Machine-learning estimates, not calculations

## Fd-3m YRh2(111) on I4/mmm In(101)
ML-estimated r²SCAN+rVV10 results
work of separation per unit area: 2.91 J m-2